Estimates for ideal, clean interfaces

a cubic YMg(100)/cubic VN(100) stack was studied in estimated r2SCAN+rVV10, where its interfacial work of separation equals 2.2 J/m^2. Im-3m K(111) on R-3m Ti5Al2C3(0001) was studied in estimated r2SCAN+rVV10, where its interfacial work of separation equals 0.8 J/m^2. a cubic TiC(100)/hexagonal LiO(10-10) stack was studied in estimated r2SCAN+rVV10 (remark: this method failed a lab check: work of separation), where its interfacial work of separation equals 1 J/m^2. a tetragonal CoPt(101)/rhombohedral RbDyO2(0001) stack was studied in estimated r2SCAN+rVV10 (remark: this method failed a lab check: work of separation), where its interfacial work of separation equals 0.5 J/m^2. Within estimated r2SCAN+rVV10, a film of Bi(0001) on B-ended YB2(0001) (remark: this method has passed no lab check, and failed one on pairs that react) is found to have an interfacial work of separation of 1.4 J/m^2. a tetragonal Cu2HgSiTe4(001)/NaCl-type KH(100) stack was studied in estimated r2SCAN+rVV10, where its interfacial work of separation equals 0.6 J/m^2. Within estimated r2SCAN+rVV10, a tetragonal TiH2(112)/tetragonal SnO2(110) stack (remark: this method failed a lab check: work of separation) is found to have an interfacial work of separation of 2.3 J/m^2. Within estimated r2SCAN+rVV10, a tetragonal FePt(001)/tetragonal BiOBr(001) stack (remark: this method failed a lab check: work of separation) is found to have an interfacial work of separation of 0.8 J/m^2. Within estimated r2SCAN+rVV10, a film of Hf(0001) on anatase-type TiO2(101) (remark: this method failed a lab check: a work of adhesion's change between two substrates) is found to have an interfacial work of separation of 2.7 J/m^2. P4/mmm NbRu(101) on Pbam Ti9Se2(010) was studied in estimated r2SCAN+rVV10, where its interfacial work of separation equals 3.2 J/m^2. Within estimated r2SCAN+rVV10, an ilmenite-type CaSnO3(10-14)/orthorhombic BiInO3(100) stack is found to have an interfacial work of separation of 1.9 J/m^2. Within estimated r2SCAN+rVV10, a hexagonal TaB2(10-11)/cubic CdSe(111)A stack (remark: this method failed a lab check: work of separation) is found to have an interfacial work of separation of 0.9 J/m^2. Fm-3m LaSb(100) on Fm-3m Ca(111) was studied in estimated r2SCAN+rVV10, where its interfacial work of separation equals 1.2 J/m^2. Within estimated r2SCAN+rVV10, a hexagonal FeSn(10-10)/cubic Ir(110) stack is found to have an interfacial work of separation of 3.6 J/m^2. a CsCl-type TiTc(110)/orthorhombic CoB(001) stack was studied in estimated r2SCAN+rVV10, where its interfacial work of separation equals 4.8 J/m^2. an orthorhombic CaZrO3(010)/cubic RbAu(110) stack was studied in estimated r2SCAN+rVV10, where its interfacial work of separation equals 0.6 J/m^2. Within estimated r2SCAN+rVV10, a cubic LaPb3(100)/hexagonal Zr3Al3C5(0001) stack is found to have an interfacial work of separation of 1.8 J/m^2. a CsCl-type TiTc(111)/cubic Na2S(111) stack was studied in estimated r2SCAN+rVV10 (remark: this method failed a lab check: work of separation), where its interfacial work of separation equals 1.3 J/m^2. P4/mmm FeNi(100) on R-3m MoB2(10-14) was studied in estimated r2SCAN+rVV10, where its interfacial work of separation equals 4 J/m^2. Within estimated r2SCAN+rVV10, a hexagonal MoC(10-10)/hexagonal Dy(10-10) stack is found to have an interfacial work of separation of 4.1 J/m^2. Within estimated r2SCAN+rVV10, an orthorhombic CaAg(001)/cubic Ti2C(100) stack is found to have an interfacial work of separation of 1.8 J/m^2. Within estimated r2SCAN+rVV10, Fd-3m C(100) on Fm-3m Ar(110) is found to have an interfacial work of separation of 0.4 J/m^2. Pm-3n Mo3Si(100) on Pbca HfO2(001) was studied in estimated r2SCAN+rVV10 (remark: this method failed a lab check: work of separation), where its interfacial work of separation equals 2.2 J/m^2. a rhombohedral PdCoO2(01-12)/PuBr3-type DyCl3(001) stack was studied in estimated r2SCAN+rVV10 (remark: this method failed a lab check: work of separation), where its interfacial work of separation equals 0.6 J/m^2.